Surrogate-model predictions

HfO2 (Pca21), La on Hf's site next to Li on Hf's site
functional: ML-predicted DFT-HSE06
binding energy E_b (La_Hf⁰ + Li_Hf⁺¹ → (La_Hf–Li_Hf)⁺¹, > 0 is attractive): 1.31 eV